Machine-learning estimates, not calculations

crystal & symmetry & system & theory & remark & result \\
\hline
monoclinic HfO2 & P21/c & Ba-on-Hf substitution adjacent to an interstitial Mn atom & surrogate HSE06 & shallow levels aren't counted & E(0/-1) − E_VBM 3.27 eV \\
rock-salt MgO & - & Ti in place of one Mg atom beside a C_Mg substitution & ML-estimated HSE06 & shallow levels aren't counted & transition level above valence band (+4/+3) 2.44 eV \\